Q: What does ML-r2SCAN+rVV10 give for tetragonal YSi2(103) deposited on SrP2O6(100) (Pa-3) (remark: this method failed a lab check)?
A: The interfacial work of separation is 0.43 J/m².

Q: What does ML-r2SCAN+rVV10 give for SrTiO3(100) deposited on SrIn2P2(0001) (remark: this method failed a lab check)?
A: The interfacial work of separation is 1.18 J/m².

Task: estimate the ML-r2SCAN+rVV10 result for I-42d CuBS2(101) on I4/mmm WSi2(001) (remark: this method failed a lab check).
Answer: interfacial work of separation 1.77 J/m²

Task: estimate the ML-r2SCAN+rVV10 result for Mo2C(010) deposited on TiAl(110) (remark: this method failed a lab check).
Answer: interfacial work of separation 4.39 J/m²

Q: What does ML-r2SCAN+rVV10 give for Fm-3m Al(100) on Pm-3m BaSnO3(110), fit 3 (remark: this method failed a lab check)?
A: The interfacial work of separation is 2.17 J/m².

Task: estimate the ML-r2SCAN+rVV10 result for LaZn5(0001) deposited on TeO2(100) (remark: this method failed a lab check).
Answer: interfacial work of separation 2.38 J/m²

Q: What does ML-r2SCAN+rVV10 give for BeO(10-10) deposited on In2Ge2O7(010) (remark: this method failed a lab check)?
A: The interfacial work of separation is 1.26 J/m².

Task: estimate the ML-r2SCAN+rVV10 result for CaTi2O4(001) deposited on Ba2ZnN2(001) (remark: this method failed a lab check).
Answer: interfacial work of separation 1.75 J/m²

Q: What does ML-r2SCAN+rVV10 give for LiPd(10-11) deposited on GeSe(001) (remark: this method failed a lab check)?
A: The interfacial work of separation is 1.45 J/m².

Task: estimate the ML-r2SCAN+rVV10 result for YPt2(100) deposited on BaSnO3(100), coincidence cell 2 (remark: this method failed a lab check).
Answer: interfacial work of separation 3.25 J/m²

Task: estimate the ML-r2SCAN+rVV10 result for LiF(100) deposited on ZnO(11-20) (remark: this method failed a lab check).
Answer: interfacial work of separation 0.71 J/m²

Q: What does ML-r2SCAN+rVV10 give for MgSiN2(010) deposited on SiS2(100) (remark: this method failed a lab check)?
A: The interfacial work of separation is 0.31 J/m².

Task: estimate the ML-r2SCAN+rVV10 result for BaCu2O2(100) deposited on SiO2(001) (P41212) (remark: this method failed a lab check).
Answer: interfacial work of separation 2.14 J/m²

Task: estimate the ML-r2SCAN+rVV10 result for NaYS2(10-14) deposited on Sr2PdO3(001) (remark: this method failed a lab check).
Answer: interfacial work of separation 0.89 J/m²

Q: What does ML-r2SCAN+rVV10 give for RbLaS2(0001) deposited on CuGaS2(103) (remark: this method failed a lab check)?
A: The interfacial work of separation is 0.28 J/m².

Q: What does ML-r2SCAN+rVV10 give for tetragonal ZrO2(101) deposited on PdS(110) (remark: this method failed a lab check)?
A: The interfacial work of separation is 0.71 J/m².

Q: What does ML-r2SCAN+rVV10 give for AgScO2(01-12) deposited on InGaZnO4(11-20) (remark: this method failed a lab check)?
A: The interfacial work of separation is 1.19 J/m².

Task: estimate the ML-r2SCAN+rVV10 result for Ti5Se4(100) deposited on Bi2S3(100) (remark: this method failed a lab check).
Answer: interfacial work of separation 0.53 J/m²

Task: estimate the ML-r2SCAN+rVV10 result for LiCl(100) deposited on Na(110) (remark: this method failed a lab check).
Answer: interfacial work of separation 0.24 J/m²

Task: estimate the ML-r2SCAN+rVV10 result for As2O5(101) deposited on NiSi3P4(102) (remark: this method failed a lab check).
Answer: interfacial work of separation 1.70 J/m²

Q: What does ML-r2SCAN+rVV10 give for Li(111) deposited on SrN2O6(111) (remark: this method failed a lab check)?
A: The interfacial work of separation is 3.91 J/m².

Task: estimate the ML-r2SCAN+rVV10 result for NdB3O6(10-1) deposited on TaGe2(0001) (remark: this method failed a lab check).
Answer: interfacial work of separation 0.84 J/m²

Q: What does ML-r2SCAN+rVV10 give for SmRh(110) deposited on MgAs4(103), coincidence cell 3 (remark: this method failed a lab check)?
A: The interfacial work of separation is 1.90 J/m².

Q: What does ML-r2SCAN+rVV10 give for HfS2(0001) deposited on AgInTe2(110), coincidence cell 2 (remark: this method failed a lab check)?
A: The interfacial work of separation is 0.17 J/m².

Task: estimate the ML-r2SCAN+rVV10 result for I4/mmm Ba2HfS4(001) on Pbam PbZrO3(011) (remark: this method failed a lab check).
Answer: interfacial work of separation 1.00 J/m²

Task: estimate the ML-r2SCAN+rVV10 result for Pm-3m CsPbCl3(110) on Ia-3 Gd2O3(110) (remark: this method failed a lab check).
Answer: interfacial work of separation 0.81 J/m²

Q: What does ML-r2SCAN+rVV10 give for P63/mmc Nb2GaC(0001) on Pnma GaO2H(100) (remark: this method failed a lab check)?
A: The interfacial work of separation is 2.33 J/m².

Task: estimate the ML-r2SCAN+rVV10 result for ScAl3N4(010) [wurtzite (11-20)] deposited on Y2SiO5(20-1) (remark: this method failed a lab check).
Answer: interfacial work of separation 1.68 J/m²

Task: estimate the ML-r2SCAN+rVV10 result for Fm-3m CoSi2(111) on P4/mbm Nb3B2(110), fit 2 (remark: this method failed a lab check).
Answer: interfacial work of separation 4.39 J/m²

Q: What does ML-r2SCAN+rVV10 give for Mg2Sn(111) deposited on PbHf3O7(001) (P21/m) (remark: this method failed a lab check)?
A: The interfacial work of separation is 1.20 J/m².

Q: What does ML-r2SCAN+rVV10 give for Pt2B(0001) deposited on Th(110), coincidence cell 3 (remark: this method failed a lab check)?
A: The interfacial work of separation is 4.06 J/m².

Q: What does ML-r2SCAN+rVV10 give for Pm-3m BaMoO3(111) on Pnma MoO3(100) (remark: this method failed a lab check)?
A: The interfacial work of separation is 2.98 J/m².